formula	symmetry	case	theory	result
Hf7SiO16	P1	-	ML-r²SCAN	shear modulus of elasticity 79 GPa
TiAl2Fe2Si	Fmm2	neutral vacancy on the Fe sublattice, Fe-rich	ML-PBEsol	formation enthalpy 1.6 eV